# Surrogate-model predictions for materials that may not exist

- (40-41) PtGe2Se2 surface (R-3): ML-r2SCAN+rVV10 surface energy σ 0.87 J m⁻²